Rough figures, taken from calculations and perturbed at random.

Evaluating the energy of segregation from the germanium interior to the interface for Bi replacing Ge or Si at the interface between Ge and the Si(111) substrate (1.95×10¹⁴ atoms/cm²) with approximate HSE06 gives about -0.2 eV.
The approximate r²SCAN value of the energy of segregation from the silicon interior to the interface for interstitial fluorine at the interface of Si0.5Ge0.5 grown on (111)-oriented silicon (0.65×10¹⁴ atoms/cm²) (remark: the alloy is an ordered stand-in) is about -0.03 eV.
Our approximate r²SCAN estimate of the interfacial segregation energy relative to bulk Si0.25Ge0.75 for substitutional S on Ge or Si sites at the Ge/Si0.25Ge0.75(001) interface (1.59×10¹⁴ atoms/cm²) (remark: the alloy is an ordered stand-in) is 0.09 eV.
For cadmium substituted for gallium or indium at the interface between In0.25Ga0.75N and the GaN(0001) substrate (2.85×10¹⁴ atoms/cm²) (remark: a nearly equal site gives another shift), approximate r²SCAN gives the interfacial segregation energy relative to bulk In0.25Ga0.75N as about 0.07 eV.
[approximate r²SCAN] The energy of segregation from the germanium interior to the interface for interstitial O at the Ge/Si(110) interface (0.8×10¹⁴ atoms/cm²) is about -1.53 eV.
For Be_Ge or Be_Si at the Si0.5Ge0.5/Si(111) interface (1.95×10¹⁴ atoms/cm²) (remark: the alloy is an ordered stand-in), the approximate HSE06 energy of segregation from the silicon interior to the interface is -0.7 eV.
In approximate HSE06, the interfacial segregation energy relative to bulk GaAs associated with silicon substituted for aluminum or gallium at the interface between Al0.5Ga0.5As and the GaAs(001) substrate (1.56×10¹⁴ atoms/cm²) is -0.03 eV.
According to approximate r²SCAN, the energy of segregation from the germanium interior to the interface for interstitial H at the Ge/Si(110) interface (1.59×10¹⁴ atoms/cm²) equals about -0.03 eV.
For the GaAs/Ge(001) heterojunction with Tl replacing an interfacial Ge atom (1.55×10¹⁴ atoms/cm²), the approximate HSE06 energy of segregation from the germanium interior to the interface is about -0.65 eV.
The interfacial segregation energy relative to bulk GaN obtained with approximate r²SCAN for tin substituted for aluminum or gallium at the interface between Al0.25Ga0.75N and the GaN(0001) substrate (2.85×10¹⁴ atoms/cm²) is about 0.05 eV.
In approximate r²SCAN, the interfacial segregation energy relative to bulk In0.5Ga0.5P associated with beryllium substituted for gallium or indium at the interface between In0.5Ga0.5P and the GaAs(001) substrate (1.56×10¹⁴ atoms/cm²) is -0.2 eV.
The approximate r²SCAN interfacial segregation energy relative to bulk Si0.75Ge0.25 for interstitial oxygen at the interface of Si0.75Ge0.25 grown on (110)-oriented silicon (1.19×10¹⁴ atoms/cm²) (remark: the alloy is an ordered stand-in) is about 0.00 eV.
Applied to substitutional Te on the N site at the Al0.25Ga0.75N/GaN(0001) interface (2.85×10¹⁴ atoms/cm²), approximate r²SCAN gives the interfacial segregation energy relative to bulk Al0.25Ga0.75N as about -0.3 eV.
Note on Cd in place of Al, Ga or In at the interface of In0.5Al0.5As on In0.5Ga0.5As(001) (1.44×10¹⁴ per cm²): interfacial segregation energy relative to bulk In0.5Ga0.5As with approximate HSE06 is 0.0 eV.
